Within ML-HSE06 on a learned potential's paths, Zn migration by the interstitial mechanism in ZnSnGe3N6 in P-1 (charge: 2, path: the easiest) is found to have a diffusion barrier of 0.77 eV.